crystal; symmetry; functional; remark; result
a-Al₀.₆₁Si₀.₂₉Y₀.₀₆B₀.₀₄O₁.₆₅; -; ML-r2SCAN with HSE06's shift; "a learned potential made the glass; this method failed a lab check"; predicted Tauc gap energy E_T 6.20 eV
ScIrIn4; Cmmm; ML-r²SCAN; -; shear modulus μ 35.6 GPa
SrP₃PtS₉; P3, trigonal; ML-PBEsol+U; -; low-frequency dielectric constant 10.6
film of ZrRuSi on SiGe (100); -; ML-r2SCAN with HSE06 band edges; this method failed a lab check; Φ_Bn 0.50 eV